| formula | space group | system | functional | remark | result |
|---|---|---|---|---|---|
| Li2Sc4SiS5 | C2/m | (10-1) surface | ML-DFT-PBEsol | - | surface energy γ 0.59 J/m2 |
| Na2CuF4 | P4122, no. 91 | temperature: 300 | ML-r²SCAN+rVV10 | - | κL (avg., isotopically pure, 300 K, r2SCAN-BTE) 2.63 W/m-K |
| La4Rh3Pt | Pmm2 | (001) surface | ML-DFT-r2SCAN | - | E_vac − EF 2.52 eV |
| CdSe0.125Te0.875/Hg0.375Cd0.625Se0.5625Te0.4375 on MgTe(001) | - | - | ML-HSE06 with spin–orbit coupling | this method failed a lab check | VBO (CdSe0.125Te0.875 − Hg0.375Cd0.625Se0.5625Te0.4375) 0.01 eV |
| ZrB4Ta2Mg3 | C2/c, no. 15 | neutral Mg vacancy, Mg-rich | ML-DFT-r2SCAN | - | formation energy E_f 1.34 eV |
| Rb3SbO4 | Pnma, no. 62 | - | ML-DFT-r2SCAN | - | hole effective mass 12.7 m_e |
| CaAlCd3PSe4 | C2/m | - | ML-r²SCAN+rVV10 | - | hole effective mass 0.83 m_e |
| C8H4Cu3N7 | C2/c, no. 15 | - | ML-r²SCAN+rVV10 | - | electron band mass 4.2 m_e |
| TlTm3V4O16 | P-4m2 | (100) surface, from the bulk band edges | ML-DFT-HSE06 | 4f levels left out | ionization potential 8.74 eV |
| Fe3Pd2Rh | Cmmm, no. 65 | - | ML-DFT-r2SCAN | - | plasma energy ħω_p 5.62 eV |
| AgScO2 | R-3m, no. 166 | O interstitial | ML-r²SCAN with HSE06 band edges | further charges may be stable | (-/0) level relative to the valence band maximum 1.77 eV |
| rhombohedral Bi2Se3(0001)/cubic Rb2Se(110) heterojunction | - | - | ML-r²SCAN+rVV10 with HSE06 band edges | - | VBO (Bi2Se3 − Rb2Se) -0.53 eV |